Surrogate-model predictions

crystal; symmetry; case; functional; remark; transition level ε(+1/0) measured from the VBM [eV]
monoclinic hafnium(IV) oxide; #14; Ti–H complex (Ti_Hf–Hᵢ); surrogate HSE06 hybrid DFT; shallow levels aren't counted; 3.36